CoTiSeO₆ (P3̄1c) (300 K) was studied in ML-r²SCAN+U, where its isotopically pure lattice thermal conductivity equals 7.0 W/(m K).